Surrogate-model predictions

When the Sc2Si2O7(110)–Ni(111) interface is calculated with ML-predicted r²SCAN+rVV10 (remark: this method failed a lab check: a work of adhesion's change between two substrates), the separation work is 1.06 J/m^2.
When the WO3(010)–Al(111) interface is calculated with ML-predicted r²SCAN+rVV10 (remark: this method failed a lab check: a work of adhesion's change between two substrates), the separation work is 1.63 J/m^2.
When a film of rhombohedral GeTe(11-20) on cubic PbSe(100) is calculated with ML-predicted r²SCAN+rVV10, the ideal work of separation (W_sep) is 0.44 J/m^2.
When I4/mmm TaNi2(001) on R-3m Sb(0001) is calculated with ML-predicted r²SCAN+rVV10, the ideal work of separation (W_sep) is 1.91 J/m^2.
When a film of cubic antiperovskite Sr3BiN(110) on orthorhombic Au2O3(010) is calculated with ML-predicted r²SCAN+rVV10, the ideal work of separation (W_sep) is 2.62 J/m^2.
When a film of hexagonal MoP(0001) on cubic CaS(100) is calculated with ML-predicted r²SCAN+rVV10 (remark: this method failed a lab check: work of separation), the ideal work of separation (W_sep) is 1.49 J/m^2.
We ran ML-predicted r²SCAN+rVV10 on a film of orthorhombic PdSi(011) on cubic CaO(100) (remark: this method failed a lab check: work of separation) and found that its ideal work of separation (W_sep) is 1.42 J/m^2.
We ran ML-predicted r²SCAN+rVV10 on Pnma Ir2Si(001) on P6/mmm NbB2(0001) and found that its ideal work of separation (W_sep) is 5.42 J/m^2.
When P63mc BeO(11-20) on R-3m Ca2AsI(10-14) is calculated with ML-predicted r²SCAN+rVV10, the ideal work of separation (W_sep) is 0.46 J/m^2.
When a film of hexagonal Mg(0001) on hexagonal BaNiO3(10-10) is calculated with ML-predicted r²SCAN+rVV10 (remark: this method failed a lab check: work of separation), the ideal work of separation (W_sep) is 2.33 J/m^2.
When a film of matlockite-type CaHBr(001) on orthorhombic Sb2S3(101) is calculated with ML-predicted r²SCAN+rVV10, the ideal work of separation (W_sep) is 0.2 J/m^2.
When a film of trirutile-type Bi2MgO6(110) on cubic RuSi(110) is calculated with ML-predicted r²SCAN+rVV10, the ideal work of separation (W_sep) is 5.01 J/m^2.
We ran ML-predicted r²SCAN+rVV10 on Fd-3m YIr2(110) on Ia-3 Y2O3(110) (remark: this method failed a lab check: work of separation) and found that its ideal work of separation (W_sep) is 1.9 J/m^2.
When a film of tetragonal Pt2Si(101) on monoclinic MgMoO4(010) is calculated with ML-predicted r²SCAN+rVV10 (remark: this method failed a lab check: work of separation), the ideal work of separation (W_sep) is 0.37 J/m^2.
We ran ML-predicted r²SCAN+rVV10 on the W2C(101)–La(001) interface (remark: this method has passed no lab check, and failed one on pairs that react) and found that its separation work is 3.29 J/m^2.
When a film of trigonal Pr2O2Se(01-11) on rhombohedral RbTmS2(10-11) is calculated with ML-predicted r²SCAN+rVV10, the ideal work of separation (W_sep) is 0.8 J/m^2.
We ran ML-predicted r²SCAN+rVV10 on a film of body-centered cubic Nb(110) on tetragonal Mo2N(100) and found that its ideal work of separation (W_sep) is 4.35 J/m^2.
We ran ML-predicted r²SCAN+rVV10 on I4/mmm TiGa3(101) on I4/mcm CuAl2(211) and found that its ideal work of separation (W_sep) is 2.6 J/m^2.
When a film of hexagonal Zr5Si3(10-10) on rhombohedral KLuS2(10-14) is calculated with ML-predicted r²SCAN+rVV10 (remark: this method failed a lab check: work of separation), the ideal work of separation (W_sep) is 1.32 J/m^2.
We ran ML-predicted r²SCAN+rVV10 on Fm-3m Pt(111) on Fm-3m Rb2SnCl6(110) (remark: this method failed a lab check: work of separation) and found that its ideal work of separation (W_sep) is 0.49 J/m^2.
When a film of tetragonal TiAlN2(110) [rock salt (100)] on hexagonal Ru(10-11) is calculated with ML-predicted r²SCAN+rVV10, the ideal work of separation (W_sep) is 3.17 J/m^2.
When a film of tetragonal MnIr(112) on orthorhombic PbO(100) is calculated with ML-predicted r²SCAN+rVV10 (remark: this method failed a lab check: work of separation), the ideal work of separation (W_sep) is 0.98 J/m^2.
When a film of tetragonal BaCu2O2(001) on orthorhombic CoAsS(100) is calculated with ML-predicted r²SCAN+rVV10, the ideal work of separation (W_sep) is 1.24 J/m^2.
We ran ML-predicted r²SCAN+rVV10 on a film of tetragonal CaMoO4(001) on rhombohedral KPrO2(10-14) and found that its ideal work of separation (W_sep) is 0.85 J/m^2.